Estimates for ideal, clean interfaces

According to surrogate r2SCAN+rVV10, orthorhombic Ca2SnO4(101) on SiO2(100) [P41212] has a work of separation of 2.89 J/m².

According to surrogate r2SCAN+rVV10, Fm-3m Rh(100) on Pca21 PtGeSe(010) (remark: this method failed a lab check: work of separation) has a work of separation of 2.56 J/m².

According to surrogate r2SCAN+rVV10, tetragonal YSi2(001) on trigonal MgAl2C2(0001) (remark: this method failed a lab check: work of separation) has a work of separation of 1.48 J/m².

At the surrogate r2SCAN+rVV10 level, P63/mcm Sc5Ge3(0001) on I41/amd Sn(101) shows a work of separation of 2.2 J/m².

At the surrogate r2SCAN+rVV10 level, Cd(0001) on PdSi(111) (remark: this method has passed no lab check, and failed one on pairs that react) shows a work of separation of 1.64 J/m².

At the surrogate r2SCAN+rVV10 level, Pt(111) on LiGaO2(010) (remark: this method failed a lab check: a work of adhesion's change between two substrates) shows a work of separation of 1.38 J/m².

At the surrogate r2SCAN+rVV10 level, P63mc BeO(11-20) on R-3 Y6WO12(01-12) shows a work of separation of 0.85 J/m².

At the surrogate r2SCAN+rVV10 level, 413 MAX phase AlTi4N3(0001) on orthorhombic ScAlN2(100) [wurtzite (11-20)] (remark: this method failed a lab check: work of separation) shows a work of separation of 4.04 J/m².

According to surrogate r2SCAN+rVV10, Fm-3m Al(111) on Pnma LaRhO3(110) (remark: this method failed a lab check: work of separation) has a work of separation of 3.28 J/m².

According to surrogate r2SCAN+rVV10, Li(110) on LaPO4(010) (remark: this method failed a lab check: a work of adhesion's change between two substrates) has a work of separation of 0.81 J/m².

At the surrogate r2SCAN+rVV10 level, C2/m CuAl(001) on P63/mmc NiSb(10-11) shows a work of separation of 3.26 J/m².

At the surrogate r2SCAN+rVV10 level, orthorhombic V2B3(010) on cubic ScNiSb(110) (remark: this method failed a lab check: work of separation) shows a work of separation of 3.07 J/m².

According to surrogate r2SCAN+rVV10, fcc Ag(100) on tetragonal BaCu2O2(001) (remark: this method failed a lab check: work of separation) has a work of separation of 1.14 J/m².

According to surrogate r2SCAN+rVV10, cubic YMg(110) on cubic BAs(110) (remark: this method failed a lab check: work of separation) has a work of separation of 2.49 J/m².

At the surrogate r2SCAN+rVV10 level, hexagonal Hf(10-11) on rhombohedral TlBiS2(01-12) (remark: this method failed a lab check: work of separation) shows a work of separation of 2.52 J/m².

According to surrogate r2SCAN+rVV10, cubic ZrRu(110) on tetragonal Ti5Si4(001) has a work of separation of 3.68 J/m².

According to surrogate r2SCAN+rVV10, C15 HfMo2(110) on cubic V3Ge(110) has a work of separation of 5.44 J/m².

According to surrogate r2SCAN+rVV10, C2/m Ni3Sn4(100) on P21212 Pd7Se4(110) has a work of separation of 2.91 J/m².

According to surrogate r2SCAN+rVV10, tetragonal HfH2(101) on trigonal V6C5(0001) has a work of separation of 4.28 J/m².

According to surrogate r2SCAN+rVV10, antifluorite Mg2Si(110) on tetragonal PbTiO3(100) has a work of separation of 1.31 J/m².

At the surrogate r2SCAN+rVV10 level, bcc Mo(110) on tetragonal Zr3GeO8(001) (remark: this method failed a lab check: work of separation) shows a work of separation of 2.41 J/m².

At the surrogate r2SCAN+rVV10 level, tetragonal Rb2HgO2(001) on tetragonal HfO2(001) shows a work of separation of 0.29 J/m².

According to surrogate r2SCAN+rVV10, monoclinic Lu2WO6(101) on SiO2(110) [I-42d] has a work of separation of 2.35 J/m².

According to surrogate r2SCAN+rVV10, Im-3m Li(110) on Pm-3m CsCl(100) (remark: this method failed a lab check: work of separation) has a work of separation of 0.44 J/m².